These calculated values have been blurred a little, so none is exact

Q: What does approximate HSE06 give for the indium-zinc pair (In_Ga–Zn_Ga) in β-Ga2O3 (C2/m)?
A: The (+/0) CTL above the VBM is 0.72 eV.

Q: What does approximate HSE06 give for B migration by the vacancy mechanism in C (Fd-3m) (diamond-cubic, on C's site, paired with a vacancy of C, charge -2, unpaired electrons: 1)?
A: The 3D migration energy barrier E_m is 3.52 eV.

Task: estimate the approximate r2SCAN result for zinc hopping between interstitial positions in Al2O3 (R-3c) (corundum, +2 charge state).
Answer: 3D migration energy barrier E_m 2.13 eV

Task: estimate the approximate HSE06 result for the gold-fluorine pair (Au_Si–F_i) in diamond cubic Si (Fd-3m).
Answer: (0/-) CTL above the VBM 0.62 eV

Q: What does approximate HSE06 give for bromine hopping between interstitial positions in ZrHfO4 (Pc) (ordered ferroelectric, +1 charge state)?
A: The E_mig along [0 0 1] is 1.67 eV.

Q: What does approximate r2SCAN give for nickel hopping between interstitial positions in ZrO2 (P2_1/c) (monoclinic, neutral)?
A: The barrier to migration along the (1 0 0) plane is 1.57 eV.

Task: estimate the approximate HSE06 result for the carbon-hydrogen pair (C_N–H_i) in hexagonal BN.
Answer: pairing energy (Fermi level in the middle of the gap, energy released on pairing) 3.19 eV

Task: estimate the approximate HSE06 result for the titanium-oxygen pair (Ti_Hf–O_i) in HfO2 (Pca2_1).
Answer: pairing energy ((Ti_Hf–O_i)⁴⁻ from Ti_Hf²⁻ + O_i²⁻, energy released on pairing) -0.18 eV

Q: What does approximate HSE06 give for lithium hopping between interstitial positions in SiO2 (P3_221) (α-quartz, +1 charge state)?
A: The E_mig along [0 0 1] is 0.41 eV.

Q: What does approximate HSE06 give for the carbon-nitrogen pair (C_Si–N_C) in 4H-SiC?
A: The (+/0) CTL above the VBM is 1.2 eV.

Q: What does approximate HSE06 give for the fluorine-fluorine pair (F_i–F_i) in ZnGaInO4 (P2/m) (alloy in an ordered configuration) (remark: F_i can rearrange into a lower defect)?
A: The pairing energy ((F_i–F_i)²⁻ from F_i⁻ + F_i⁻, energy released on pairing) is 0.75 eV.

Task: estimate the approximate HSE06 result for the zirconium-fluorine pair (Zr_In–F_i) in bixbyite In2O3 (Ia-3) (remark: F_i can rearrange into a lower defect).
Answer: pairing energy (neutral defects, energy released on pairing) 2.8 eV

Task: estimate the approximate HSE06 result for the fluorine-vacancy pair (F_O–V_O) in cubic Sc2O3 (Ia-3).
Answer: (-/3-) CTL above the VBM 5.62 eV